Machine-learning estimates, not calculations

| compound | space group | system | method | binding energy (positive if they attract) (between neutral defects) [eV] |
|---|---|---|---|---|
| zinc-blende GaAs | F-43m | I on As's site next to interstitial C | ML-estimated HSE06 | 1.45 |